Estimates, from a fitted model

# ML-estimated bulk modulus [GPa]; ML-estimated Debye temperature [K]; ML-estimated Young's modulus [GPa]
Sn0.6Sb0.4 = 44.1, 200, 65
Mg2.8Cd0.2Sb0.995Bi0.995Te0.01 = 43.4, 190, 39.3
NaSmSe2 (R-3m) = 39.1, 240, 60
Ba3W2 = 22.4, 120, 27.1
NbAu3 = 176, 210, 144
TlH1.95Cl0.05C3Se (P-1) = 15.2, 160, 18.1
TeS = 17.0, 170, 32.5
Ni2Mo3C0.11N0.89 = 341, 520, 367
La2Mo3SCl6O5 = 45.7, 250, 58
LaCo0.96Ni0.04O2.992 = 149, 410, 175